Estimated by a model fitted to DFT

{"compound": "HfZrO4", "space_group": "Pc", "system": "nearest-neighbour configuration of I at a site normally held by O and a vacancy left by a missing Hf atom, an ordered alloy", "method": "ML-HSE06", "charge-neutral pair binding energy [eV]": 7.68}
{"compound": "monoclinic ZrO2", "space_group": "P21/c", "system": "Na on Zr's site next to a vacancy of Zr", "method": "ML-HSE06", "association energy for Na_Zr(-3) + v_Zr(-2) → Na_Zr–v_Zr(-5) [eV]": 0.13}
{"compound": "Si-I", "system": "Pd_Si-Li_i complex", "method": "ML-HSE06", "binding energy (Fermi level at mid-gap) [eV]": 0.4}
{"compound": "diamond-cubic Ge", "space_group": "Fd-3m", "system": "one O atom in an interstitial position adjacent to a single Fe interstitial", "method": "ML-HSE06", "association energy for Fe_i(+1) + O_i(0) → Fe_i–O_i(+1) [eV]": 0.41}
{"compound": "baddeleyite-type HfO2", "system": "nearest-neighbor pair of a Li atom at an interstitial site and interstitial C", "method": "ML-predicted HSE06", "binding energy (positive if they attract) (C_i(+2) + Li_i(+1) → C_i–Li_i(+3)) [eV]": -0.06}
{"compound": "α-Al2O3", "system": "complex of Be replacing an Al atom and substitutional N on the O sublattice", "method": "estimated HSE06", "binding energy of the 0 complex [eV]": 1.17}
{"compound": "2H-WSe2", "space_group": "P63/mmc", "system": "B_W-Nb_W complex", "method": "ML-predicted HSE06", "E_B (neutral) [eV]": 0.38}
{"compound": "crystalline InGaZnO4, with Ga and Zn ordered in rows", "system": "As at a Ga site paired with an Y_Zn substitution", "method": "ML-predicted HSE06", "binding energy of the neutral pair [eV]": 0.23}
{"compound": "diamond (C)", "system": "Mg on C's site next to interstitial K", "method": "ML-estimated HSE06", "binding energy of the complex formed via Mg_C(0) + K_i(+1) → Mg_C–K_i(+1) [eV]": 2.4}
{"compound": "2H-MoS2", "space_group": "P63/mmc", "system": "complex of a C_Mo substitution and Zr on the Mo site", "method": "ML-estimated HSE06", "binding energy of the -3 complex [eV]": -0.24}
{"compound": "zinc-blende InP", "space_group": "F-43m", "system": "S occupying one P site directly beside the Ga_P substitutional defect", "method": "ML-predicted HSE06", "binding energy of the 0 complex [eV]": 0.36}
{"compound": "β-Ga2O3", "space_group": "C2/m", "system": "W on Ga's site next to Zn on Ga's site", "method": "estimated HSE06", "binding energy for E_F pinned at the host's own trapped hole's level [eV]": 0.18}
{"compound": "wurtzite BeO", "space_group": "P63mc", "system": "Sc substituting for Be directly beside an extra Ni atom between lattice sites", "method": "ML-HSE06", "binding energy (positive if they attract) (Sc_Be(+1) + Ni_i(+1) → Sc_Be–Ni_i(+2)) [eV]": -0.67}
{"compound": "ceria (CeO2)", "space_group": "Fm-3m", "system": "C_O-Zn_Ce pair", "method": "surrogate HSE06", "binding energy with pair and constituents neutral [eV]": 5.12}
{"compound": "cubic BN", "system": "Ti-on-B substitution in the first coordination shell of substitutional S on the N site", "method": "surrogate HSE06", "defect-pair binding energy for S_N(+1) + Ti_B(0) → S_N–Ti_B(+1) [eV]": 0.12}
{"compound": "cubic Y2O3", "space_group": "Ia-3", "system": "oxygen vacancy paired with a carbon atom at an interstitial site", "method": "surrogate HSE06", "stabilization energy of the pair in v_O(+2) + C_i(0) → v_O–C_i(+2) [eV]": 1.53}